Compound & Symmetry & Method & Longitudinal sound velocity [km s⁻¹] \\
\hline
tetragonal HfTa12Fe3SbAs4 & P4/mcc & ML-r2SCAN meta-GGA & 4.7 \\
tetragonal Ca2Pd4In3Al & P-4m2 & ML-r2SCAN meta-GGA & 3.8 \\
orthorhombic BaSrMgP2 & Cmc2_1 & ML-r2SCAN+rVV10 & 4.7 \\
HgCrSbO6 & P42nm & ML-r2SCAN+U & 5.9 \\
rhombohedral CuZn2Ga & R3m & ML-r2SCAN meta-GGA & 4.2 \\
Zr8C3O4 & C2/m & ML-r2SCAN meta-GGA & 7.2 \\
cubic MgNi4Pt & F-43m & ML-r2SCAN meta-GGA & 5.4 \\
tetragonal La3Mg6Ga7Ni4 & P4/mmm & ML-r2SCAN meta-GGA & 4.7 \\
hexagonal Ca2Ni12P7 & P-6 & ML-r2SCAN meta-GGA & 6.3 \\
orthorhombic Y2Au3Sb & Pmm2 & ML-r2SCAN meta-GGA & 3.5 \\
tetragonal MgGe2Bi2 & I4/mmm & ML-r2SCAN+rVV10 & 2.9 \\
rhombohedral barium selenide & R-3m & ML-r2SCAN+rVV10 & 3.7 \\